Properties predicted by machine learning for possibly hypothetical materials (not first-principles results):

ML-r2SCAN meta-GGA gives ScPSe in P213 a mean longitudinal polar phonon of 35.6 meV.
ML-r2SCAN meta-GGA predicts that ScLuS3 in Pnma has a mean longitudinal polar phonon of 36.9 meV.
ML-r2SCAN meta-GGA predicts that InGa7P8 in F-43m has a mean longitudinal polar phonon of 48.6 meV.
ML-r2SCAN meta-GGA gives GaSiP2S2 in Cc a mean longitudinal polar phonon of 38.9 meV.
ML-r²SCAN+rVV10 and r²SCAN predicts that Cu3La3As4 in I-43d has a mean longitudinal polar phonon of 21.8 meV.
ML-r2SCAN meta-GGA predicts that LaSbO4 (lanthanum orthoantimonate) in P21/c has a mean longitudinal polar phonon of 57.1 meV.
ML-r2SCAN meta-GGA predicts that double perovskite TaGaCa2O6 has a mean longitudinal polar phonon of 76.9 meV.
ML-r2SCAN meta-GGA predicts that TiMgTeO6 in P-31c has a mean longitudinal polar phonon of 76.1 meV.
ML-r²SCAN+rVV10 and r²SCAN gives BiLa5SrS7 in P1 a mean longitudinal polar phonon of 31.8 meV.
ML-r2SCAN meta-GGA gives Sr2Si2C in Pnma a mean longitudinal polar phonon of 33.8 meV.
ML-r2SCAN meta-GGA predicts that Gd5La3O12 in P2/c has a mean longitudinal polar phonon of 63.2 meV.
ML-r2SCAN meta-GGA predicts that Cd6CO8 in Fm-3m has a mean longitudinal polar phonon of 50.0 meV.
ML-r2SCAN meta-GGA predicts that Mg2AcH7 in P41212 has a mean longitudinal polar phonon of 108.4 meV.
ML-r²SCAN+rVV10 and r²SCAN gives Mo3Se4S2 in P-6m2 a mean longitudinal polar phonon of 36.4 meV.
ML-r²SCAN+rVV10 and r²SCAN predicts that AlVSbP3S11 in P21 has a mean longitudinal polar phonon of 28.7 meV.
ML-r2SCAN meta-GGA predicts that ZrLa2O5 in I4/m has a mean longitudinal polar phonon of 66.0 meV.